Estimated by a model fitted to DFT

Calculations on the arsenic–hafnium complex (AsIn–HfIn) in ZB InP with ML-HSE06 yield a complex binding energy (energy released on pairing) for E_F at the CBM of 0.23 eV. Calculations on Cu on Zr's site next to W on Zr's site in monoclinic ZrO2 (space group P21/c) with estimated HSE06 yield a complex binding energy (energy released on pairing) for (Cu_Zr-W_Zr)^{2+} formed from Cu_Zr^{0} + W_Zr^{2+} of 0.45 eV. With estimated HSE06, we obtain for Ag on Hf's site next to Al on Zr's site in HfZrO4 (space group Pc) (an ordered alloy) a complex binding energy (energy released on pairing) for neutral pair from neutral constituents of 1.25 eV. Calculations on B on Al's site next to Li on La's site in rhombohedral LaAlO3 (space group R-3c) with ML-estimated HSE06 yield a complex binding energy (energy released on pairing) for neutral pair from neutral constituents of 0.74 eV. With surrogate HSE06, we obtain for the indium–vacancy complex (InSi–VHf) in hafnon (HfSiO4) a complex binding energy (energy released on pairing) for (In_Si-V_Hf)^{3-} formed from In_Si^{-} + V_Hf^{2-} of 0.48 eV. Calculations on the calcium–gallium complex (Ca_Ga–Ga_i) in zinc-blende GaP (space group #216) with estimated HSE06 yield a complex binding energy (energy released on pairing) for neutral pair from neutral constituents of 2.89 eV. Calculations on the boron–manganese complex (B_Mo–Mn_i) in molybdenite (MoS2) (space group #194) with ML-HSE06 yield a complex binding energy (energy released on pairing) for (B_Mo-Mn_i)^{-} formed from B_Mo^{2-} + Mn_i^{+} of 2.77 eV. Calculations on the scandium–vacancy complex (ScLa–VLa) in hexagonal La2O3 (space group #164) with estimated HSE06 yield a complex binding energy (energy released on pairing) for (Sc_La-V_La)^{0} formed from Sc_La^{0} + V_La^{0} of 0.48 eV. With surrogate HSE06, we obtain for Ti on Hf's site next to W on Hf's site in monoclinic HfO2 (space group P21/c) a complex binding energy (energy released on pairing) for (Ti_Hf-W_Hf)^{+} formed from Ti_Hf^{0} + W_Hf^{+} of 0.1 eV. Calculations on K on In's site next to Zr on In's site in bixbyite In2O3 (space group Ia-3) with surrogate HSE06 yield a complex binding energy (energy released on pairing) for E_F at midgap of 0.95 eV. Calculations on the gallium–zirconium complex (GaO–ZrZn) in InGaZnO4 (space group #10) (ordered mixed crystal) with estimated HSE06 yield a complex binding energy (energy released on pairing) for (Ga_O-Zr_Zn)^{2+} formed from Ga_O^{0} + Zr_Zn^{2+} of 0.41 eV. Calculations on the indium–antimony complex (InC–SbC) in cubic diamond (C) with estimated HSE06 yield a complex binding energy (energy released on pairing) for (In_C-Sb_C)^{+} formed from In_C^{0} + Sb_C^{+} of -0.24 eV. With ML-estimated HSE06, we obtain for the phosphorus–manganese complex (P_Ge–Mn_i) in Ge-I a complex binding energy (energy released on pairing) for E_F at the VBM of -0.41 eV. With surrogate HSE06, we obtain for the hafnium–tungsten complex (HfGa–WGa) in monoclinic Ga2O3 a complex binding energy (energy released on pairing) for (Hf_Ga-W_Ga)^{3+} formed from Hf_Ga^{+} + W_Ga^{2+} of -0.67 eV. With ML-predicted HSE06, we obtain for an aluminum-site vacancy next to the vanadium interstitial in α-Al2O3 (space group #167) a complex binding energy (energy released on pairing) for (V_Al-vanadium_i)^{2+} formed from V_Al^{-} + vanadium_i^{3+} of 4.32 eV. With ML-predicted HSE06, we obtain for the lanthanum–vacancy complex (LaGa–VGa) in zinc-blende GaAs a complex binding energy (energy released on pairing) for (La_Ga-V_Ga)^{3-} formed from La_Ga^{0} + V_Ga^{3-} of 0.46 eV. Calculations on the sodium–chlorine complex (Na_Si–Cl_i) in sinoite (Si2N2O) with ML-HSE06 yield a complex binding energy (energy released on pairing) for (Na_Si-Cl_i)^{4-} formed from Na_Si^{3-} + Cl_i^{-} of -0.48 eV. With surrogate HSE06, we obtain for Au on Si's site next to interstitial vanadium (V, which isn't a vacancy) in 3C-SiC (space group F-43m) a complex binding energy (energy released on pairing) for (Au_Si-vanadium_i)^{2+} formed from Au_Si^{0} + vanadium_i^{2+} of 2.34 eV. Calculations on the carbon–manganese complex (CN–MnAl) in w-AlN with surrogate HSE06 yield a complex binding energy (energy released on pairing) for E_F at midgap of 0.2 eV. With estimated HSE06, we obtain for P on Mg's site next to Sn on Mg's site in MgO (space group Fm-3m) a complex binding energy (energy released on pairing) for (P_Mg-Sn_Mg)^{3+} formed from P_Mg^{+} + Sn_Mg^{2+} of -0.17 eV. With ML-estimated HSE06, we obtain for Cl on Si's site next to interstitial Cu in diamond cubic Si (space group Fd-3m) a complex binding energy (energy released on pairing) for (Cl_Si-Cu_i)^{0} formed from Cl_Si^{0} + Cu_i^{0} of 1.44 eV. With estimated HSE06, we obtain for P on O's site next to a vacancy of Si in α-quartz SiO2 (space group P3221) a complex binding energy (energy released on pairing) for (P_O-V_Si)^{3-} formed from P_O^{-} + V_Si^{2-} of 4.14 eV. With estimated HSE06, we obtain for the gallium–antimony complex (GaY–SbY) in cubic Y2O3 a complex binding energy (energy released on pairing) for E_F at midgap of 0.55 eV. Calculations on the oxygen–beryllium complex (O_N–Be_i) in wurtzite GaN with surrogate HSE06 yield a complex binding energy (energy released on pairing) for (O_N-Be_i)^{3+} formed from O_N^{+} + Be_i^{2+} of -1.23 eV. Calculations on the beryllium–scandium complex (BeB–ScB) in hexagonal BN with estimated HSE06 yield a complex binding energy (energy released on pairing) for E_F at the VBM of 1.3 eV.